Predictions of a model fitted to DFT

1. TcSm3Cl3O4F2 (space group No. 15), Sm_i: ML-r²SCAN with HSE06 band edges (remark: further charges may be stable; 4f levels left out) E(1+/0) - E_VBM 2.3 eV
2. GaIn2Cu3Se6 (space group No. 5), Ni_Cu: ML-HSE06 (remark: further charges may be stable) E(1+/0) - E_VBM 0.6 eV
3. scheelite calcium wolframate, Mn_W: ML-HSE06 (remark: further charges may be stable) E(1+/0) - E_VBM 1.1 eV
4. GaYBa2Te5 (space group No. 36), I_Te: ML-r²SCAN+rVV10 with HSE06 band edges (remark: further charges may be stable) E(1+/0) - E_VBM 1.1 eV
5. ordered MgSn0.5Ge0.5N2 (space group No. 31), Pm_Mg: ML-r²SCAN with HSE06 band edges (remark: further charges may be stable; 4f levels left out) E(1+/0) - E_VBM 2.7 eV
6. Ca5SrTe6 (space group C2/m), interstitial Ca: ML-r²SCAN+rVV10 with HSE06 band edges (remark: further charges may be stable) E(1+/0) - E_VBM 2.3 eV
7. GeS2 (germanium disulphide) (space group No. 14), Li_S: ML-HSE06 (remark: further charges may be stable) E(1+/0) - E_VBM 2.0 eV
8. Ru3Mg2O8 (space group No. 186), Al_Mg: ML-HSE06 (remark: further charges may be stable) E(1+/0) - E_VBM 1.7 eV
9. MgGeP2 (space group I-42d), As on Ge's site: ML-HSE06 (remark: further charges may be stable) E(1+/0) - E_VBM 1.6 eV
10. Mo2LuCsO8 (space group No. 218), Au_Lu: ML-DD-RSH-CAM (remark: further charges may be stable) E(1+/0) - E_VBM 2.2 eV
11. KLaS2 (potassium lanthanum sulfide) (space group No. 166), K_i: ML-HSE06 (remark: further charges may be stable) E(1+/0) - E_VBM 3.4 eV
12. GeTe2O6 (space group No. 14), F_O: ML-HSE06 (remark: further charges may be stable) E(1+/0) - E_VBM 3.2 eV
13. TiSi3O8 (space group No. 154), Si_i: ML-DD-RSH-CAM (remark: further charges may be stable) E(1+/0) - E_VBM 6.5 eV
14. Mg2BaTe9P2Se (space group No. 148), Sn_Te: ML-DD-RSH-CAM (remark: further charges may be stable) E(1+/0) - E_VBM 0.6 eV
15. WTe2 (tungsten(IV) telluride) (space group No. 194), F_Te: ML-HSE06 (remark: further charges may be stable) E(1+/0) - E_VBM 0.7 eV
16. Mg5ZnO6 (space group C2/m), Dy on Mg's site: ML-DD-RSH-CAM (remark: further charges may be stable; 4f levels left out) E(1+/0) - E_VBM 7.1 eV
17. LiInS2 (lithium indium disulfide) (space group No. 122), S_In: ML-r²SCAN+rVV10 with HSE06 band edges (remark: further charges may be stable) E(1+/0) - E_VBM 1.2 eV
18. InGeSiAs (space group I212121), interstitial As: ML-r²SCAN+rVV10 with HSE06 band edges (remark: further charges may be stable) E(1+/0) - E_VBM 0.5 eV
19. BeHg3Te4 (space group No. 121), Te_i: ML-r²SCAN+rVV10 with HSE06 band edges (remark: further charges may be stable) E(1+/0) - E_VBM 0.3 eV
20. NiAl2O4 (nickel(II) aluminate) (space group No. 62), Al_i: ML-HSE06 (remark: further charges may be stable) E(1+/0) - E_VBM 4.6 eV
21. Co6O12H5 (space group No. 11), O_i: ML-HSE06 (remark: further charges may be stable) E(1+/0) - E_VBM 1.0 eV
22. ordered Cd0.5Zn0.5O (space group No. 33), F_O: ML-r²SCAN with HSE06 band edges (remark: further charges may be stable) E(1+/0) - E_VBM 1.6 eV
23. Cd3Se2S (space group No. 9), S_Cd: ML-HSE06 (remark: further charges may be stable) E(1+/0) - E_VBM 0.5 eV
24. Bi2Te2S (space group No. 166), Cl_S: ML-HSE06 (remark: further charges may be stable) E(1+/0) - E_VBM 0.7 eV
25. MgSe (magnesium selenide) (space group No. 225), N_Se: ML-r²SCAN with HSE06 band edges (remark: further charges may be stable) E(1+/0) - E_VBM 0.3 eV
26. Y2AgSe3Cl (space group No. 11), Va_Cl: ML-r²SCAN+rVV10 with HSE06 band edges (remark: further charges may be stable) E(1+/0) - E_VBM 1.9 eV
27. PdSe (space group P42/mbc), interstitial H: ML-HSE06 (remark: further charges may be stable) E(1+/0) - E_VBM 0.9 eV
28. VCaAgO4 (space group No. 62), Va_O: ML-r²SCAN with HSE06 band edges (remark: further charges may be stable) E(1+/0) - E_VBM 2.1 eV
29. Cd2SO6H2 (space group No. 14), S_i: ML-HSE06 (remark: further charges may be stable) E(1+/0) - E_VBM 3.2 eV
30. ordered Cd0.5Zn0.5Ga2Se2S2 (space group No. 111), W_Ga: ML-HSE06 (remark: further charges may be stable) E(1+/0) - E_VBM 1.3 eV
31. ordered Ca2Ta0.5Nb0.5N3 (space group No. 15), Va_N: ML-HSE06 (remark: further charges may be stable) E(1+/0) - E_VBM 1.8 eV
32. ThBa3Te7 (space group No. 44), Th_i: ML-HSE06 (remark: further charges may be stable) E(1+/0) - E_VBM 1.1 eV